Q: What does ML-DFT (r2SCAN) give for monoclinic Ag₂LaMg₃Y₆ (#8)?
A: The elastic constant C12 is 32 GPa.

Task: estimate the ML-hybrid DFT (HSE06) result for monoclinic CeLaNa₂Se₄ (#10).
Answer: predicted band gap with SOC 2.64 eV